Estimated by a model fitted to DFT

Compound; Symmetry; System; Theory; Binding energy of the -2 complex [eV]
alpha-quartz SiO2; P3221; C on Si's site next to Te on O's site; ML-HSE06; 2.9